BaSnRbF6 (P1) by ML-hybrid DFT (HSE06) → estimated band-gap energy 4.67 eV